Machine-learning estimates for real and hypothetical materials

Within ML-r²SCAN with hybrid band edges, amorphous Ga₀.₉Er₀.₁O₁.₅/4H-SiC (remark: a learned potential made the glass; this method failed a lab check; 4f levels left out) is found to have a conduction band offset (CBO, Ga₀.₉Er₀.₁O₁.₅ minus 4H-SiC) of -0.85 eV.
F on O's site in RbGaO2 (space group R-3m) (in the growth that favours it most) was studied in ML-r²SCAN with HSE06 band edges (remark: further charges may be stable), where its midgap formation energy equals 0.15 eV.
Within an ML model of the study of adsorption in HSE06 (starting from r²SCAN's structures), the (010) surface of La2CoIn (space group Pnma) is found to have a HSE06-calculated oxygen adsorption energy ΔE_O of -2.55 eV.
Ru2B3 on 4H-SiC(0001) was studied in ML-r²SCAN, where its specific interfacial energy equals 1.21 J/m^2.
Gd₃Si₅/β-Ga₂O₃ (010) was studied in ML-r²SCAN, where its specific interfacial energy equals -1.15 J/m^2.
79.5SiO₂–18.1La₂O₃–2.4Nb₂O₅ glass (mol%) was studied in ML-r²SCAN with HSE06's shift (remark: a learned potential made the glass; this method failed a lab check), where its predicted Tauc gap equals 5.44 eV.
The (11-20) surface of Nb3V9Ga12Ge4 (space group R3m) was studied in ML-r²SCAN, where its surface energy σ equals 1.68 J/m^2.
Within ML-r²SCAN, quasi-harmonic to first order, Mn₅Co₂ (space group R3̄m) is found to have an average linear CTE at 300 K (r2SCAN) of 13.2 ×10⁻⁶ K⁻¹.